# Values estimated by a neural network for known or invented materials (not calculations)

Formula	Space group	Method	Average electron effective mass [m_e]
PdTc₃Fe₈K₄Br₃₂	P1̄	ML-r2SCAN+U+rVV10	11.1